# Predictions of a model fitted to DFT for possibly hypothetical materials

When Zn₂Au₄Y₃ (Amm2) is calculated with ML-r2SCAN+rVV10, the intraband plasma frequency is 4.15 eV. We ran ML-r²SCAN on In₂Au₁₀Ba (Pmmn) and found that its bulk elastic modulus is 98 GPa. We ran ML-r²SCAN on the (010) surface of MnGa2Si3 (Pbcn) and found that its vacuum work function is 4.54 eV. When 1L-WSi₂N₄ on a VTe₂ electrode is calculated with ML-r2SCAN+rVV10 with HSE06 band edges (remark: this method failed a lab check), the electron barrier height is 1.78 eV. We ran ML-r2SCAN with HSE06's shift on amorphous aluminum lanthanum calcium oxide (La/(Al+La+Ca) = 0.19, Ca/(Al+La+Ca) = 0.12) (remark: a learned potential made the glass; this method failed a lab check) and found that its predicted band gap energy by the Tauc method is 6.03 eV. When HgLa₂BaS₅ (P-1) is calculated with ML-r²SCAN, the hole effective mass m_h* is 1.28 m_0. We ran ML-r²SCAN on Li2PtH4 (I4/mmm) and found that its predicted E_g is 2.16 eV. When malanite (Pt₂CuS₄) is calculated with ML-r²SCAN, the formation energy from the elements is -0.39 eV per atom. We ran ML-r2SCAN+rVV10 on a Zn(0001) coating on diamond-type C(110) (remark: this method failed a lab check) and found that its separation work is 2.42 J/m2. When SnGa₃Sr₂ (P3m1) is calculated with ML-r²SCAN, the shear modulus is 34.6 GPa. We ran ML-r2SCAN+rVV10 on 1L-MoSe₂ on an Ag(110) electrode and found that its unrelaxed work of adhesion is 0.77 J/m2. When the SrHfO₃/BaSnO₃ interface (substrate: SrTiO₃(001)) is calculated with an ML model of a dielectric-dependent hybrid + SOC (remark: this method failed a lab check), the valence-band offset (first layer minus the second layer) is 0.27 eV.